YMgIn in C2/m; ML-r2SCAN; E_f: -0.44 eV atom⁻¹
ordered Ra2Hf0.875Ti0.125O4 in P4/mmm; ML-PBE0; E_f: -3.09 eV atom⁻¹
Ba3SrPt8 in R3m; ML-r2SCAN; E_f: -0.87 eV atom⁻¹
antiperovskite Ti3AlN; ML-r²SCAN+D4; E_f: -1.00 eV atom⁻¹
Sc4SeS4 in I4/m; ML-r2SCAN; E_f: -2.13 eV atom⁻¹
Nb7Ge in P21/m; ML-r2SCAN; E_f: -0.13 eV atom⁻¹
Sr2In6Si3 in P-62m; ML-r2SCAN; E_f: -0.22 eV atom⁻¹
Ba3Ca4In6Ga8Au13 in I-4m2; ML-r2SCAN; E_f: -0.63 eV atom⁻¹
Ca2LaGa3 in Cmmm; ML-r2SCAN; E_f: -0.54 eV atom⁻¹
Ti6Sn2As in P-62m; ML-r2SCAN; E_f: -0.54 eV atom⁻¹
SeS2 in P21/c; ML-rev-vdW-DF2; E_f: 0.08 eV atom⁻¹
FeIn3Ru3Ge2 in P-62m; ML-r2SCAN; E_f: -0.02 eV atom⁻¹
Ag5Pb4 in I4/mmm; ML-r2SCAN; E_f: 0.11 eV atom⁻¹
Zn2ZrTiN4 in Pc; ML-r2SCAN; E_f: -1.08 eV atom⁻¹
CoBi2O4 in P21/c; ML-HSE06; E_f: -1.16 eV atom⁻¹
NbSnW4O12 in P42/mnm; ML-r2SCAN; E_f: -2.14 eV atom⁻¹
MoN12 in Fmm2; ML-r²SCAN+rVV10; E_f: 0.23 eV atom⁻¹
Y3Zr3NiF2 in P-62m; ML-r2SCAN; E_f: -1.24 eV atom⁻¹
MnU2N3 in Immm; ML-r2SCAN; E_f: -1.37 eV atom⁻¹
Rb2Li5CeCrF12 in P21/c; ML-r²SCAN+U; E_f: -3.31 eV atom⁻¹
YCuAl in P63/mmc; ML-r2SCAN; E_f: -0.40 eV atom⁻¹
Sc2Co2CuSiPt3 in P-43m; ML-r2SCAN; E_f: -0.72 eV atom⁻¹
Ni2AuGa4 in P-3m1; ML-r2SCAN; E_f: -0.29 eV atom⁻¹
MgCoAu3 in C2/m; ML-r2SCAN; E_f: -0.17 eV atom⁻¹